Machine-learning estimates, not calculations

| Formula | Symmetry | System | Functional | Result |
|---|---|---|---|---|
| BN | F-43m | Ca on B's site next to Si on B's site | ML-predicted DFT-HSE06 | Eb for n-type limit, EF = Ec (energy cost of separating the pair) 0.57 eV |
| monoclinic gallium sesquioxide | - | Ta–Mo defect pair (Ta_Ga–Mo_Ga) | estimated DFT-HSE06 | Eb for n-type limit, EF = Ec (energy cost of separating the pair) 0.21 eV |
| alpha-quartz silicon(IV) oxide | - | Cr–Hf defect pair (Cr_i–Hf_Si) | estimated DFT-HSE06 | Eb for neutral pair from neutral constituents (energy cost of separating the pair) 0.61 eV |
| alpha-quartz germanium(IV) oxide | - | Mn–Ga defect pair (Mn_i–Ga_Ge) | estimated DFT-HSE06 | Eb for neutral pair from neutral constituents (energy cost of separating the pair) 4.41 eV |
| zincite (zinc monoxide) | - | Li–As defect pair (Li_i–As_Zn) | ML-predicted DFT-HSE06 | Eb for As_Zn^{+1} + Li_i^{+1} -> (As_Zn-Li_i)^{+2} (energy cost of separating the pair) -0.42 eV |
| bixbyite In2O3 | Ia-3 | Ca on In's site next to interstitial H | ML-predicted DFT-HSE06 | Eb for Ca_In^{-1} + H_i^{+1} -> (Ca_In-H_i)^{0} (energy cost of separating the pair) 0.74 eV |
| 2H-tungsten(IV) selenide | - | Sn–P defect pair (Sn_W–P_Se) | ML-DFT-HSE06 | Eb for neutral pair from neutral constituents (energy cost of separating the pair) 0.21 eV |
| wurtzite BeO | - | Ag on Be's site next to interstitial K | estimated DFT-HSE06 | Eb for Ag_Be^{-1} + K_i^{-1} -> (Ag_Be-K_i)^{-2} (energy cost of separating the pair) 1.67 eV |
| alpha-Al2O3 | R-3c | B on Al's site next to Li on Al's site | surrogate DFT-HSE06 | Eb for B_Al^{+1} + Li_Al^{+1} -> (B_Al-Li_Al)^{+2} (energy cost of separating the pair) 0.76 eV |
| beta-trisilicon tetranitride | - | Mg–In defect pair (Mg_Si–In_Si) | estimated DFT-HSE06 | Eb for n-type limit, EF = Ec (energy cost of separating the pair) -1.33 eV |
| diamond cubic Si | Fd-3m | Pt on Si's site next to interstitial Cu | surrogate DFT-HSE06 | Eb for Pt_Si^{0} + Cu_i^{+1} -> (Pt_Si-Cu_i)^{+1} (energy cost of separating the pair) 0.49 eV |
| zinc-blende AlAs | F-43m | vacancy of Al next to interstitial F | estimated DFT-HSE06 | Eb for V_Al^{0} + F_i^{+1} -> (V_Al-F_i)^{+1} (energy cost of separating the pair) 1.33 eV |
| HfZrO4 | Pc | Ge on Zr's site next to a vacancy of O, an ordered alloy | ML-predicted DFT-HSE06 | Eb for Ge_Zr^{0} + V_O^{0} -> (Ge_Zr-V_O)^{0} (energy cost of separating the pair) 1.68 eV |
| 2H-MoS2 | P63/mmc | Cl on S's site next to Mg on Mo's site | ML-estimated DFT-HSE06 | Eb for neutral pair from neutral constituents (energy cost of separating the pair) 2.02 eV |
| indium gallium zinc oxide (InGaZnO4) | #10 | Zr–Fe defect pair (Zr_Zn–Fe_Zn), atomically ordered alloy | ML-DFT-HSE06 | Eb for Fe_Zn^{0} + Zr_Zn^{+2} -> (Fe_Zn-Zr_Zn)^{+2} (energy cost of separating the pair) 0.22 eV |
| zincblende cadmium(II) telluride | #216 | P–I defect pair (P_Te–I_Te) | ML-DFT-HSE06 | Eb for neutral pair from neutral constituents (energy cost of separating the pair) 1.89 eV |
| anatase TiO2 | I41/amd | Lu on Ti's site next to Na on Ti's site | ML-DFT-HSE06 | Eb for Lu_Ti^{-1} + Na_Ti^{+1} -> (Lu_Ti-Na_Ti)^{0} (energy cost of separating the pair) 0.37 eV |
| diamond (carbon) | - | N–vacancy defect pair (N_i–V_C) | ML-predicted DFT-HSE06 | Eb for V_C^{+1} + N_i^{+1} -> (V_C-N_i)^{+2} (energy cost of separating the pair) 5.91 eV |
| wurtzite GaN | P63mc | Ge on Ga's site next to Zr on Ga's site | estimated DFT-HSE06 | Eb for neutral pair from neutral constituents (energy cost of separating the pair) -0.38 eV |
| m-hafnium(IV) oxide | - | N–Mn defect pair (N_i–Mn_i) | surrogate DFT-HSE06 | Eb for Mn_i^{-1} + N_i^{-3} -> (Mn_i-N_i)^{-4} (energy cost of separating the pair) -0.08 eV |
| antiferrodistortive strontium titanium trioxide | - | B–Al defect pair (B_Sr–Al_Ti) | estimated DFT-HSE06 | Eb for EF = Ev + Eg/2 (energy cost of separating the pair) 0.15 eV |
| cubic calcium difluoride | - | Y–N defect pair (Y_Ca–N_F) | ML-predicted DFT-HSE06 | Eb for N_F^{+2} + Y_Ca^{+1} -> (N_F-Y_Ca)^{+3} (energy cost of separating the pair) -0.94 eV |
| 4H-SiC | P63mc | Cl on Si's site next to Mg on Si's site | ML-DFT-HSE06 | Eb for Cl_Si^{0} + Mg_Si^{-2} -> (Cl_Si-Mg_Si)^{-2} (energy cost of separating the pair) 0.84 eV |
| wurtzite aluminium nitride | - | Co–vacancy defect pair (Co_i–V_N) | estimated DFT-HSE06 | Eb for V_N^{+1} + Co_i^{+2} -> (V_N-Co_i)^{+3} (energy cost of separating the pair) -0.5 eV |
| zinc-blende GaP | F-43m | Cd on Ga's site next to Mo on Ga's site | estimated DFT-HSE06 | Eb for Cd_Ga^{-1} + Mo_Ga^{+1} -> (Cd_Ga-Mo_Ga)^{0} (energy cost of separating the pair) 0.46 eV |
| zircon-type hafnium(IV) silicate | - | Mg–La defect pair (Mg_Si–La_Hf) | ML-predicted DFT-HSE06 | Eb for La_Hf^{-1} + Mg_Si^{-2} -> (La_Hf-Mg_Si)^{-3} (energy cost of separating the pair) -0.72 eV |
| rhombohedral lanthanum aluminium oxide | - | Sc–Li defect pair (Sc_Al–Li_Al) | ML-estimated DFT-HSE06 | Eb for Li_Al^{+1} + Sc_Al^{0} -> (Li_Al-Sc_Al)^{+1} (energy cost of separating the pair) 0.23 eV |
| cuprite (red copper oxide) | - | Si–Sb defect pair (Si_O–Sb_Cu) | estimated DFT-HSE06 | Eb for Sb_Cu^{0} + Si_O^{0} -> (Sb_Cu-Si_O)^{0} (energy cost of separating the pair) 0.56 eV |
| ZB indium monophosphide | - | Cu–Ta defect pair (Cu_i–Ta_In) | ML-predicted DFT-HSE06 | Eb for p-type limit, EF = Ev (energy cost of separating the pair) -0.53 eV |
| zincblende gallium monoarsenide | - | Li–Be defect pair (Li_i–Be_i) | surrogate DFT-HSE06 | Eb for Be_i^{+2} + Li_i^{+1} -> (Be_i-Li_i)^{+3} (energy cost of separating the pair) -0.57 eV |
| 2H-tungsten(IV) sulfide | #194 | H–Sc defect pair (H_i–Sc_W) | estimated DFT-HSE06 | Eb for neutral pair from neutral constituents (energy cost of separating the pair) 2.08 eV |
| Si2N2O | Cmc21 | C on N's site next to Nb on Si's site | ML-DFT-HSE06 | Eb for C_N^{-1} + Nb_Si^{+1} -> (C_N-Nb_Si)^{0} (energy cost of separating the pair) 1.43 eV |